Surrogate-model predictions

Task: estimate the ML-predicted HSE result for C in an interstitial position next to the O self-interstitial in ceria (cerium(IV) oxide).
Answer: pair binding energy (C$_{i}^{2-}$ + O$_{i}^{2-}$ -> (C$_{i}$-O$_{i}$)$^{4-}$, positive means attraction) 0.05 eV

Q: What does ML-HSE give for Al on Si's site next to Ba on Si's site in α-quartz SiO2 [P3221]?
A: The pair binding energy (Al$_{Si}^{0}$ + Ba$_{Si}^{+}$ -> (Al$_{Si}$-Ba$_{Si}$)$^{+}$, positive means attraction) is 1.94 eV.

Task: estimate the ML-HSE result for O at the C position next to Pt at the Si position in 4H-carborundum [#186].
Answer: pair binding energy (O$_{C}^{2+}$ + Pt$_{Si}^{0}$ -> (O$_{C}$-Pt$_{Si}$)$^{2+}$, positive means attraction) 1.07 eV

Task: estimate the surrogate HSE result for F in an interstitial position next to Na in an interstitial position in wurtzite gallium(III) nitride.
Answer: pair binding energy (F$_{i}^{+}$ + Na$_{i}^{+}$ -> (F$_{i}$-Na$_{i}$)$^{2+}$, positive means attraction) -0.03 eV

Q: What does ML-HSE give for Nb on Al's site next to Zn on Al's site in wurtzite AlN [P63mc]?
A: The pair binding energy (Nb$_{Al}^{+}$ + Zn$_{Al}^{-}$ -> (Nb$_{Al}$-Zn$_{Al}$)$^{0}$, positive means attraction) is 0.71 eV.

Task: estimate the ML-predicted HSE result for La at the W position next to F in an interstitial position in 2H-tungsten disulphide.
Answer: pair binding energy (La$_{W}^{0}$ + F$_{i}^{-}$ -> (La$_{W}$-F$_{i}$)$^{-}$, positive means attraction) 0.79 eV

Task: estimate the ML-estimated HSE result for Cd at the Ga position next to Y at the Ga position in β-gallia.
Answer: pair binding energy (Cd$_{Ga}^{0}$ + Y$_{Ga}^{0}$ -> (Cd$_{Ga}$-Y$_{Ga}$)$^{0}$, positive means attraction) 0.06 eV

Task: estimate the ML-estimated HSE result for O on a lattice site next to Cu in an interstitial position in diamond cubic elemental silicon [#227].
Answer: pair binding energy (neutral pair from neutral constituents, positive means attraction) 1.51 eV

Q: What does ML-HSE give for B at the Mg position next to Be at the Mg position in periclase (magnesia)?
A: The pair binding energy (B$_{Mg}^{+}$ + Be$_{Mg}^{0}$ -> (B$_{Mg}$-Be$_{Mg}$)$^{+}$, positive means attraction) is 0.75 eV.

Q: What does ML-estimated HSE give for Mg at the Zr position next to Ni in an interstitial position in monoclinic zirconium oxide?
A: The pair binding energy (Mg$_{Zr}^{0}$ + Ni$_{i}^{2+}$ -> (Mg$_{Zr}$-Ni$_{i}$)$^{2+}$, positive means attraction) is 0.98 eV.

Q: What does estimated HSE give for Y at the La position next to a La vacancy in rhombohedral lanthanum aluminum oxide?
A: The pair binding energy (Y$_{La}^{0}$ + V$_{La}^{0}$ -> (Y$_{La}$-V$_{La}$)$^{0}$, positive means attraction) is 0.14 eV.

Task: estimate the estimated HSE result for S at the O position next to Be in an interstitial position in monoclinic hafnium dioxide.
Answer: pair binding energy (S$_{O}^{0}$ + Be$_{i}^{2+}$ -> (S$_{O}$-Be$_{i}$)$^{2+}$, positive means attraction) 0.31 eV

Q: What does ML-HSE give for Li at the In position next to S at the P position in cubic indium(III) phosphide [#216]?
A: The pair binding energy (Li$_{In}^{-}$ + S$_{P}^{+}$ -> (Li$_{In}$-S$_{P}$)$^{0}$, positive means attraction) is 0.77 eV.

Task: estimate the ML-estimated HSE result for Be at the In position next to C at the In position in cubic indium sesquioxide.
Answer: pair binding energy (Be$_{In}^{0}$ + C$_{In}^{+}$ -> (Be$_{In}$-C$_{In}$)$^{+}$, positive means attraction) 1 eV

Task: estimate the surrogate HSE result for La on Al's site next to Li on Al's site in alpha-Al2O3 [R-3c].
Answer: pair binding energy (E$_{F}$ at the VBM, positive means attraction) 0.52 eV

Task: estimate the surrogate HSE result for Al at the Hf position next to Ge at the Zr position in ordered Hf$_{0.5}$Zr$_{0.5}$O$_{2}$ [#7] (an ordered alloy).
Answer: pair binding energy (Al$_{Hf}^{0}$ + Ge$_{Zr}^{+}$ -> (Al$_{Hf}$-Ge$_{Zr}$)$^{+}$, positive means attraction) 0.51 eV

Task: estimate the estimated HSE result for I at the Ge position next to vanadium at the Si position in zinc blende Si$_{0.5}$Ge$_{0.5}$ [#216] (an ordered alloy).
Answer: pair binding energy (I$_{Ge}^{+}$ + vanadium$_{Si}^{0}$ -> (I$_{Ge}$-vanadium$_{Si}$)$^{+}$, positive means attraction) 1.39 eV

Task: estimate the ML-predicted HSE result for C at the Se position next to P at the Se position in 2H-tungsten(IV) selenide.
Answer: pair binding energy (E$_{F}$ at the VBM, positive means attraction) 0.57 eV

Q: What does ML-predicted HSE give for C on O's site next to Mg on Ge's site in alpha-quartz GeO2 [P3121]?
A: The pair binding energy (C$_{O}^{2+}$ + Mg$_{Ge}^{+}$ -> (C$_{O}$-Mg$_{Ge}$)$^{3+}$, positive means attraction) is 6.4 eV.

Q: What does surrogate HSE give for B on Zr's site next to Be on Zr's site in ZrSiO4 [I41/amd]?
A: The pair binding energy (B$_{Zr}^{0}$ + Be$_{Zr}^{0}$ -> (B$_{Zr}$-Be$_{Zr}$)$^{0}$, positive means attraction) is 1.41 eV.

Q: What does estimated HSE give for La on Si's site next to interstitial Fe in β-Si3N4 [P63/m]?
A: The pair binding energy (neutral pair from neutral constituents, positive means attraction) is 3.07 eV.

Task: estimate the ML-HSE result for Te at the P position next to Na in an interstitial position in zinc blende gallium(III) phosphide [#216].
Answer: pair binding energy (E$_{F}$ at the VBM, positive means attraction) -0.35 eV

Task: estimate the ML-predicted HSE result for a vacancy of O next to interstitial C in rutile TiO2 [P42/mnm].
Answer: pair binding energy (Fermi level at the host's own trapped hole's level, positive means attraction) 0.19 eV

Q: What does estimated HSE give for Sn on Mo's site next to Ti on Mo's site in 2H-MoS2 [P63/mmc]?
A: The pair binding energy (neutral pair from neutral constituents, positive means attraction) is 0.09 eV.

Task: estimate the ML-predicted HSE result for S at the As position next to Sb at the In position in CuAu-I ordered In$_{0.5}$Ga$_{0.5}$As (an ordered alloy).
Answer: pair binding energy (S$_{As}^{+}$ + Sb$_{In}^{2+}$ -> (S$_{As}$-Sb$_{In}$)$^{3+}$, positive means attraction) -0.98 eV

Task: estimate the ML-estimated HSE result for N at the As position next to O in an interstitial position in zinc blende gallium(III) arsenide [#216].
Answer: pair binding energy (N$_{As}^{0}$ + O$_{i}^{0}$ -> (N$_{As}$-O$_{i}$)$^{0}$, positive means attraction) 0.57 eV

Q: What does ML-predicted HSE give for Sb at the Zn position next to W at the Zn position in zinc blende ZnSe [#216]?
A: The pair binding energy (Sb$_{Zn}^{0}$ + W$_{Zn}^{0}$ -> (Sb$_{Zn}$-W$_{Zn}$)$^{0}$, positive means attraction) is 0.38 eV.

Q: What does ML-predicted HSE give for S at the N position next to Y at the Si position in disilicon dinitride oxide (Si$_{2}$N$_{2}$O) [#36]?
A: The pair binding energy (neutral pair from neutral constituents, positive means attraction) is 5.33 eV.

Task: estimate the estimated HSE result for Sc on In's site next to a vacancy of O in InGaZnO4 [P2/m] (an ordered alloy).
Answer: pair binding energy (E$_{F}$ at the CBM, positive means attraction) -0.22 eV

Task: estimate the ML-HSE result for B on C's site next to interstitial Na in C [Fd-3m].
Answer: pair binding energy (neutral pair from neutral constituents, positive means attraction) 6.55 eV

Task: estimate the estimated HSE result for N on a lattice site next to Ru on a lattice site in diamond-cubic germanium.
Answer: pair binding energy (N$_{Ge}^{0}$ + Ru$_{Ge}^{+}$ -> (N$_{Ge}$-Ru$_{Ge}$)$^{+}$, positive means attraction) 1.72 eV